At the ML-hybrid DFT (HSE06) level, Mn2Ta9S6 in P-62m, no. 189 shows an estimated Eg of 0.00 eV.

According to ML-HSE06 with spin–orbit coupling, InP/In0.125Al0.8125Ga0.0625As, (001) orientation, at the in-plane lattice constant of InAs0.5P0.5 (remark: this method failed a lab check) has a valence band offset of InP with respect to In0.125Al0.8125Ga0.0625As of -0.16 eV.

At the ML-DFT (r2SCAN) level, ReB2 on Ge(001) shows an interface energy of 2.70 J m⁻².

At the ML-DFT (r2SCAN) level, a neutral Ni-site vacancy in Ge2NiPt3 in Pmmm, no. 47 (nickel chemical potential at its upper limit) shows a formation enthalpy of 0.54 eV.